Estimates for ideal, clean interfaces

R-3c NaNO3(10-14) on R-3m RbLuO2(10-14) by ML-predicted r2SCAN+rVV10 → work of separation 0.6 J/m²